Estimates, from a fitted model

# ML-estimated electrical resistivity [μΩ cm]
SrFe2As0.86P1.14 = 141
Li-In-Bi compound Li3InBi2 (P21/c) = 60
terbium cobalt silicide TbCo3Si = 102
Y-Ga-Pd compound Y2GaPd2 = 61
Yb-Al-Au compound YbAl2Au2 = 25.4
cerium lanthanum indium oxide Ce2.94La0.06InO0.87 = 69
ZrPS = 117
europium palladium phosphide EuPd2P4 = 366
DyFe10Cu2 = 48.8
SiPd3Co2 = 33.3
erbium gadolinium neodymium silicide Er0.1Gd2.9Nd2Si4 = 140
Ce3Mn2Ge2CSe = 325
MgCdGeIr = 34.0
Eu-In-Ni compound EuInNi = 46.6
cerium copper germanide Ce3Cu23Ge11 = 49.8
Ga0.98Bi0.02 = 23.5
Cr17Sb31 = 102
Mg-Au-Al compound MgAu2Al = 12.9
lanthanum iron germanide LaFe9Ge4 = 152
yttrium iron telluride YFe4Te4 = 374
YCo2B2C = 42.9
erbium nickel germanide ErNiGe3 = 43.8
ScBAu = 36.4
Ho(ScGe)2 = 85